To the reader: each result here is what a machine-learned model estimates the named functional would give, not a calculation or measurement. Some random noise has been added.

The estimated HSE06 result for the complex binding energy for neutral defects (isolated defects minus complex) of Be on Ge's site next to Pt on Ge's site in rutile GeO2 (P42/mnm) is about 1.1 eV.
Going by estimated HSE06, the binding energy (separated minus paired, all defects neutral) for a complex of a single Li adatom and the Ti_Te substitutional defect at nearest-neighbour separation in single-layer molybdenum ditelluride should be 1.0 eV.
[estimated HSE06] The E<sub>bind</sub> (> 0 is attractive) for neutral defects for O-site Te adjacent to Zr in an interstitial position (Te<sub>O</sub>–Zr<sub>i</sub>) in rutile SnO<sub>2</sub> (P4<sub>2</sub>/mnm) is 0.20 eV.
Estimated HSE06 predicts the binding energy (positive if they attract) (between neutral defects) for interstitial Cr next to interstitial vanadium in ceria (CeO2) (Fm-3m) to be 1.58 eV.
The binding energy (neutral pair from neutral constituents, positive means attraction) obtained with estimated HSE06 for a complex of substitutional Te on the O site and substitutional N on the O site in beta-gallium(III) oxide (No. 12) is 0.7 eV.
For the (Hf(i) + Al(Hf)) complex in monoclinic HfO2 (P2_1/c), we find the estimated HSE06 pairing energy for neutral defects (energy cost of separating the pair) to be 6.08 eV.
The binding energy for neutral defects (energy released on pairing) that estimated HSE06 assigns to a Nᵢ-Sc_Y pair in C-type Y₂O₃ is about 0.9 eV.
In the case of the N-Sn pair (N$_{\mathrm{P}}$–Sn$_{\mathrm{Ga}}$) in zinc-blende GaP, the binding energy of the complex for neutral defects (energy cost of separating the pair) from estimated HSE06 is about 0.8 eV.
Within estimated HSE06, the binding energy (positive if they attract) (between neutral defects) for the (P$_\text{S}$–Cr$_\text{i}$) defect complex in 2H-molybdenum disulfide comes to 2.1 eV.
With the estimated HSE06 functional, the pair binding energy (neutral defects, positive means attraction) for a nearest-neighbor C_In–F_i pair in zinc blende InP (F-43m, cubic) works out to 0.7 eV.
The estimated HSE06 data give the pairing energy (neutral pair from neutral constituents, energy released on pairing) for oxygen in an interstitial position complexed with silicon-site bismuth (Oᵢ–Bi_Si) in zinc-blende SiC as 1.41 eV.
System: interstitial Fe next to interstitial Ni in wurtzite GaN (P63mc); functional: estimated HSE06; binding energy Eb (neutral defects, > 0 is attractive): 2.22 eV.
Estimated HSE06 association energy (neutral pair from neutral constituents, energy cost of separating the pair) for a magnesium dopant on a zirconium site complexed with a selenium dopant on an oxygen site in ordered Hf0.5Zr0.5O2 (Pc, monoclinic, ordered arrangement of the alloy atoms): about 1.7 eV.
Density functional theory with estimated HSE06 puts the association energy (positive = bound) for neutral defects for an As-site vacancy complexed with a Zr substitutional on Ga in zincblende gallium(III) arsenide (F-43m) at 1.8 eV.
